Estimated by a model fitted to DFT

Compound; Symmetry; System; Method; Migration barrier [eV]
Y2O3; Ia-3; S migration by the vacancy mechanism, bixbyite, on O's site, paired with a vacancy of O, charge +2; ML-estimated DFT (r2SCAN); 1.73
hexagonal BN (boron nitride); P63/mmc, hexagonal; Se hopping between interstitial positions, hexagonal, doubly positive; estimated DFT (r2SCAN); 0.39
cubic BAs (boron arsenide); F-43m, cubic; diffusion of B-site Re via B vacancies, zinc-blende, singly negative; ML-predicted DFT (r2SCAN); 3.48
cubic SiC (silicon carbide); F-43m, cubic; Ru hopping between interstitial positions, 3C, net charge 0; ML-predicted DFT (r2SCAN); 2.66
tetragonal SrTiO3 (STO); I4/mcm, tetragonal; diffusion of O-site Cl via O vacancies, tetragonal, singly positive; estimated DFT (r2SCAN); 2.06
orthorhombic HfO2 (hafnia); Pca21, orthorhombic; In hopping between interstitial positions, polar orthorhombic, triply positive; ML-predicted DFT (r2SCAN); 2.21
AlN; P63mc; Se migration by the interstitial mechanism, wurtzite, charge -2; ML-DFT (r2SCAN); 1.53
hexagonal MoS2 (molybdenum disulphide); P63/mmc, hexagonal; Sb hopping between interstitial positions, bulk 2H, triply positive; ML-DFT (r2SCAN); 1.49
cubic CoSi2 (cobalt disilicide); Fm-3m, cubic; diffusion of Co-site F via Co vacancies, fluorite-type; surrogate DFT (r2SCAN); 2.66
tetragonal ZrO2 (zirconium dioxide); P42/nmc, tetragonal; Al hopping between interstitial positions, tetragonal, singly positive; ML-predicted DFT (r2SCAN); 1.75
GaSb; F-43m; Hf migration by the vacancy mechanism, zinc-blende, on Ga's site, paired with a vacancy of Ga, charge +2; estimated hybrid DFT (HSE06); 1.96
cubic ZnS (zinc sulphide); F-43m, cubic; diffusion of S-site N via S vacancies, zinc-blende, singly negative; ML-predicted hybrid DFT (HSE06); 2.72